monoclinic LiBe2AlTe4(010) slab (Pc), from the bulk band edges | ML-r2SCAN+rVV10 | ionization potential 5.50 eV
orthorhombic Li12ZnCdO8 (Cmcm), temperature: 300 | ML-DFT (r2SCAN) | mean lattice thermal conductivity with one isotope of each element at 300 K by the Boltzmann equation in r2SCAN 4.4 W/(m K)
monoclinic Cs2KAsO4 (P21/m) | ML-DFT (r2SCAN) | mean linear thermal expansion at 300 K 23.9 ppm/K
Nb4O5(201)/MnS(100) | ML-r2SCAN+rVV10 with HSE06 band edges (remark: this method failed a lab check) | electron barrier 1.38 eV
Ga2AsP(110) with an YCu5 overlayer | ML-DFT (r2SCAN) | interface energy 0.27 J/m²
orthorhombic Y2Se2O(101) slab (Immm), from the bulk band edges | ML-r2SCAN+rVV10 | ionization potential 5.45 eV
monoclinic Ge4Bi16Sb4TeSe7 (P2/m) | ML-DFT (r2SCAN) | shear modulus 15.9 GPa
monoclinic MnZr4Se8 (C2/m) | ML-DFT (r2SCAN) | bulk modulus 46.0 GPa
Y4CuZn3 (P4/mmm) | ML-DFT (r2SCAN) | plasma frequency 3.86 eV
monoclinic LaCu2InO5 (P21/m) | ML-r2SCAN+rVV10 | formation energy -1.87 eV/atom
monoclinic ScWN2 (C2/m) | ML-DFT (r2SCAN) | estimated band gap 0.00 eV
interface between Mo(110) and Bi2O3(010) | ML-r2SCAN+rVV10 with HSE06 band edges | electron barrier 0.97 eV
SrCoSeO6 (C2) | ML-r2SCAN+U | formation energy -1.55 eV/atom
orthorhombic Ba2ReO4 (Pbam) | ML-DFT (r2SCAN) | bulk modulus 108 GPa
VS2–1L PdS2 interface | ML-r2SCAN+rVV10 | unrelaxed work of separation 0.31 J/m²
Pm-3m Ca3BiN(100) on Cmcm MgTi2O5(001) | ML-r2SCAN+rVV10 with HSE06 band edges | valence offset (film less substrate) 4.16 eV
rhombohedral Li2MnNpO6 (R3) | ML-DFT (r2SCAN) | estimated band gap 0.67 eV
hexagonal LiSrGa4(10-12) slab (P-6m2) | ML-DFT (r2SCAN) | surface energy 0.77 J/m2
orthorhombic Na3MoN3 (Cmcm) | ML-DFT (r2SCAN) | electron effective mass 0.71 m_e
interface of In0.375Ga0.625As0.8125Sb0.1875 with InxGa1−xSb (x = 0.0625), strained to GaSb (110) | ML-HSE06 + spin-orbit coupling (remark: this method failed a lab check) | electron barrier from the first layer into the second 0.89 eV
tetragonal Ti4Pd2N (I4/mmm) | ML-DFT (r2SCAN) | estimated band gap 0.00 eV
β-Co(111)/trigonal SiO2(10-10) | ML-r2SCAN+rVV10 (remark: this method failed a lab check) | work of separation 2.53 J/m²
cubic Ir3In (Pm-3m), one indium and one iridium atom with their lattice sites swapped, charge: 0 | ML-DFT (r2SCAN) | energy to exchange two nearby atoms 1.12 eV
rhombohedral barium hexafluorohafnate (BaHfF6) (R-3) | ML-r2SCAN+U | electron effective mass 1.29 m_e